Estimates for ideal, clean interfaces

{"formula": "tetragonal HfH2(112)/fcc Rh(110) interface", "xc": "surrogate r2SCAN+rVV10", "work of separation [J/m²]": 4.15}
{"formula": "Ir(001) in contact with Mo2B(101)", "xc": "surrogate r2SCAN+rVV10", "remark": "this method has passed no lab check, and failed one on pairs that react", "work of separation [J/m²]": 6.04}
{"formula": "fcc Au(100)/MAX-phase Zr2InN(0001) interface", "xc": "surrogate r2SCAN+rVV10", "work of separation [J/m²]": 4.14}
{"formula": "Fe(110) in contact with brookite-structured TiO2(001)", "xc": "surrogate r2SCAN+rVV10", "remark": "this method failed a lab check: a work of adhesion's change between two substrates", "work of separation [J/m²]": 2.01}
{"formula": "hexagonal AlB2(10-11)/anti-bixbyite Mg3P2(110) interface", "xc": "surrogate r2SCAN+rVV10", "remark": "this method failed a lab check: work of separation", "work of separation [J/m²]": 1.35}
{"formula": "Ca(111) in contact with rutile-structured GeO2(100)", "xc": "surrogate r2SCAN+rVV10", "remark": "this method failed a lab check: a work of adhesion's change between two substrates", "work of separation [J/m²]": 2.45}
{"formula": "Cmcm TiSi2(021) on I4/mmm Hf3Te2(001)", "xc": "surrogate r2SCAN+rVV10", "work of separation [J/m²]": 0.46}
{"formula": "Rh(111) on Al2SiO5(001) (andalusite structure)", "xc": "surrogate r2SCAN+rVV10", "remark": "this method failed a lab check: a work of adhesion's change between two substrates", "work of separation [J/m²]": 1.05}
{"formula": "hexagonal LaCu2(0001)/tetragonal Nb5Te4(100) interface", "xc": "surrogate r2SCAN+rVV10", "work of separation [J/m²]": 1.12}
{"formula": "rock-salt KF(100)/tetragonal MgF2(110) interface", "xc": "surrogate r2SCAN+rVV10", "work of separation [J/m²]": 0.56}
{"formula": "cubic BaS(100)/orthorhombic CaMnO3(010) interface", "xc": "surrogate r2SCAN+rVV10", "work of separation [J/m²]": 1.27}
{"formula": "tetragonal AgYTe2(101)/hexagonal LaSeF(0001) interface", "xc": "surrogate r2SCAN+rVV10", "work of separation [J/m²]": 1.08}
{"formula": "P-3m1 PtSe2(0001) on Fm-3m Mg2Si(110)", "xc": "surrogate r2SCAN+rVV10", "remark": "this method failed a lab check: work of separation", "work of separation [J/m²]": 0.63}
{"formula": "Pnma Cr3C2(001) on Fm-3m CoSi2(110)", "xc": "surrogate r2SCAN+rVV10", "work of separation [J/m²]": 4.29}
{"formula": "Pm-3m TbMg(100) on Ibam SiSe2(010)", "xc": "surrogate r2SCAN+rVV10", "remark": "this method failed a lab check: work of separation", "work of separation [J/m²]": 2.64}
{"formula": "Zr(0001) in contact with Sn-terminated SrSnO3(010)", "xc": "surrogate r2SCAN+rVV10", "remark": "this method failed a lab check: a work of adhesion's change between two substrates", "work of separation [J/m²]": 5.32}